* triclinic Ca₂Co₄Sn₃WO₁₅ (space group P-1, no. 2): ML-r2SCAN+U CBM effective mass 0.58 m_0
* rhombohedral NaTl₂PCl₆ (space group R-3, no. 148): ML-r2SCAN+rVV10 CBM effective mass 0.97 m_0
* trigonal Sc₃Ni₂AuSiSb₂ (space group P3m1, no. 156): ML-r2SCAN CBM effective mass 0.69 m_0
* orthorhombic LiAl₁₁O₁₇ (space group Ama2, no. 40): ML-r2SCAN CBM effective mass 0.48 m_0
* monoclinic Na₂Tl₃Br₅ (space group C2/m, no. 12): ML-r2SCAN+rVV10 CBM effective mass 0.52 m_0
* trigonal K₅Al₈B₁₂S₁₂O₁₈ (space group P-3, no. 147): ML-r2SCAN CBM effective mass 1.37 m_0
* tetragonal Cs₂ZnSiTe₄ (space group I-42m, no. 121): ML-r2SCAN+rVV10 CBM effective mass 0.42 m_0
* monoclinic PbHg₈Zn₇O₁₆ (space group C2/m, no. 12): ML-r2SCAN CBM effective mass 0.62 m_0
* monoclinic Sr₂AgGaTe₄ (space group P2₁/c, no. 14): ML-r2SCAN+rVV10 CBM effective mass 0.50 m_0
* orthorhombic Mg₂MnF₆ (space group Pmc2₁, no. 26): ML-r2SCAN+U CBM effective mass 0.55 m_0
* CdPSe2S (space group C2/m): ML-r2SCAN+rVV10 CBM effective mass 0.253 m_0
* ZnFeIn2Ga2O7N (space group P3m1): ML-r2SCAN+U CBM effective mass 0.65 m_0
* monoclinic Li₂HfVO₄ (space group C2/m, no. 12): ML-r2SCAN CBM effective mass 1.24 m_0
* orthorhombic Ni₂Bi₂Se₅ (space group Pnma, no. 62): ML-r2SCAN CBM effective mass 0.84 m_0
* monoclinic Pb(BF₄)₂ (space group C2/m, no. 12): ML-r2SCAN, without spin-orbit coupling, over all directions CBM effective mass 1.29 m_0
* triclinic AuZn₁₆Sn₈Si₈P₃₁ (space group P1, no. 1): ML-r2SCAN CBM effective mass 0.60 m_0
* tetragonal Sr₄Cd₃Ga₂O₁₀ (space group I-4, no. 82): ML-r2SCAN, without spin-orbit coupling, over all directions CBM effective mass 0.35 m_0
* Ca3LaGaSb4 (space group P3): ML-r2SCAN CBM effective mass 0.38 m_0
* BiInO3 (space group Imma): ML-r2SCAN CBM effective mass 0.75 m_0
* triclinic C₆H₁₈HgCoN₄Sb₂Se₅ (space group P-1, no. 2): ML-r2SCAN+rVV10 CBM effective mass 4.8 m_0
* Na3YPu2S6 (space group C2/m): ML-r2SCAN CBM effective mass 18.0 m_0
* CsPa2TlAu2S6 (space group Cm): ML-r2SCAN+rVV10 CBM effective mass 7.4 m_0
* monoclinic KTa(AsO₄)₂ (space group C2/m, no. 12): ML-r2SCAN CBM effective mass 1.11 m_0
* Pd2VO3(PO4) (space group Cm): ML-r2SCAN+U CBM effective mass 2.33 m_0
* SiAs2O7 (space group P21/c): ML-r2SCAN CBM effective mass 0.53 m_0
* monoclinic Er(SO₄)(OH) (space group P2₁/c, no. 14): ML-r2SCAN CBM effective mass 1.75 m_0
* RbLiNbCl6 (space group P-31c): ML-r2SCAN+rVV10 CBM effective mass 12.7 m_0
* rhombohedral Si₂AsP (space group R3m, no. 160): ML-r2SCAN+rVV10 CBM effective mass 0.35 m_0
* monoclinic RaLaBr₅ (space group C2/c, no. 15): ML-r2SCAN+rVV10 CBM effective mass 21.1 m_0
* trigonal Ba₃Ga₃Si₂SbO₁₄ (space group P321, no. 150): ML-r2SCAN CBM effective mass 0.45 m_0
* Sn2SiBr3 (space group C2/m): ML-r2SCAN+rVV10 CBM effective mass 0.35 m_0
* monoclinic MgZr₃Sc₂HgS₁₁ (space group C2/c, no. 15): ML-r2SCAN+rVV10 CBM effective mass 0.70 m_0